Estimates, from a fitted model

For each compound: ML-estimated longitudinal sound velocity [km·s⁻¹]; ML-estimated polycrystalline Young's modulus [GPa]
NbFeMo: 5.9, 246
Sr0.3Ni2.68O4: 6.7, 182
LuNi0.84Co0.16Sb: 4.45, 150
OsGe0.98Si0.02 (P6/mmm): 4.62, 200
AgYSe2 (Fm-3m): 3.76, 63
Re0.98Nb0.02: 5.2, 438
Ba0.92Ni4Sn5.63Sb6.37 (Im-3): 4.35, 116
Yb0.2CrB3.8: 10.0, 467
TiSiO4: 9.2, 241
Cu0.9Ag0.1InTe2: 3.50, 50
SrMn(SiO3)2: 6.4, 128
RbTl6Sb2IBr12: 2.09, 19.1
NaH9Se4S4 (P-1): 2.89, 13.5
Pt2W: 4.86, 385
CsSe3: 2.25, 17.8
Sr3Bi2 (P-3m1): 3.04, 42.3
TlCdErTe3: 2.62, 41.5
F2: 2.49, 8.9
Sr2MgSb2: 3.77, 53
CoRb2Te2: 2.58, 20.5
Sm3Mg3Co3Sn2: 4.15, 83
Li4NiGe2S7: 4.95, 54
CaMg2N0.8Sb1.2: 5.6, 110
Sr2MgAsSb: 4.07, 61